These calculated values have been blurred a little, so none is exact

crystal  space group  case  theory  remark  result
ordered Hf0.5Zr0.5O2  #7  defect pair of substitutional Ta on the Hf site and substitutional La on the Hf site, an ordered alloy  approximate HSE06  -  binding energy of the complex (isolated defects minus complex) for La(Hf)^-1 + Ta(Hf)^+1 ⇌ (La(Hf)-Ta(Hf))^0 0.55 eV
monoclinic HfO2  P21/c  Mg on Hf's site next to interstitial H  approximate HSE06  the host may rearrange around Mg_Hf–H_i(+1)  binding energy of the complex (isolated defects minus complex) for Mg(Hf)^0 + H(i)^+1 ⇌ (Mg(Hf)-H(i))^+1 0.32 eV